Machine-learning estimates, not calculations

{"compound": "rhombohedral LaAlO3", "space_group": "R-3c", "system": "Na on Al's site next to interstitial H", "method": "ML-HSE06", "binding energy (positive if they attract) (Na_Al(-1) + H_i(+1) → Na_Al–H_i(0)) [eV]": 0.8}
{"compound": "4H-silicon carbide", "system": "pair made of Ti substituting for Si and a vanadium interstitial defect", "method": "ML-estimated HSE06", "association energy (> 0 is attractive) for neutral pair from neutral constituents [eV]": 1.07}
{"compound": "crystalline InGaZnO4, with Ga and Zn ordered in rows", "system": "single Na atom replacing Zn with La occupying one Ga site as its nearest neighbour", "method": "ML-predicted HSE06", "remark": "shallow levels aren't counted", "energy of the 0/-1 transition above the valence band top [eV]": 0.66}
{"compound": "α-quartz SiO2", "system": "complex of substitutional Sc on the Si sublattice and a Li interstitial", "method": "ML-predicted HSE06", "remark": "shallow levels aren't counted", "E(+1/0) − E_VBM [eV]": 0.57}
{"compound": "wurtzite AlN", "space_group": "P63mc", "system": "nearest-neighbour configuration of the Nb-on-Al substitution and Mo at a site normally held by Al", "method": "surrogate HSE06", "remark": "shallow levels aren't counted", "transition level below conduction band (0/-1) [eV]": 1.13}
{"compound": "h-BN", "space_group": "P63/mmc", "system": "nearest-neighbour configuration of Se at a site normally held by N and an empty B lattice site", "method": "estimated HSE06", "remark": "shallow levels aren't counted", "transition level above valence band (-1/-2) [eV]": 4.84}
{"compound": "zircon, ZrSiO4", "system": "complex of the N-on-O substitution and the Hf_Si substitutional defect at nearest-neighbour separation", "method": "ML-predicted HSE06", "remark": "shallow levels aren't counted", "transition level above valence band (+5/+4) [eV]": 0.88}
{"compound": "diamond-cubic Ge", "space_group": "Fd-3m", "system": "nearest-neighbor pair of a Be_i interstitial and a sulfur atom occupying a germanium site", "method": "ML-estimated HSE06", "binding energy (positive if they attract) (S_Ge(0) + Be_i(+2) → S_Ge–Be_i(+2)) [eV]": 1.36}
{"compound": "β-Ga2O3", "system": "one Mo atom in place of a host Ga atom next to substitutional S on the O site", "method": "ML-estimated HSE06", "remark": "shallow levels aren't counted", "transition level below conduction band (+5/+3) [eV]": 3.3}
{"compound": "alpha-quartz GeO2", "space_group": "P3121", "system": "one Ti atom in place of a host Ge atom paired with F on the O sublattice at nearest-neighbour distance", "method": "ML-predicted HSE06", "binding energy (positive if they attract) (F_O(+1) + Ti_Ge(0) → F_O–Ti_Ge(+1)) [eV]": 0.42}
{"compound": "β-Si3N4", "space_group": "P63/m", "system": "Fe on Si's site next to P on N's site", "method": "estimated HSE06", "complex binding energy, Fe_Si(-2) + P_N(0) → Fe_Si–P_N(-2) [eV]": 0.54}
{"compound": "wurtzite ZnO", "system": "N on interstitial sites, q = 0", "method": "estimated r2SCAN", "migration energy [eV]": 1.64}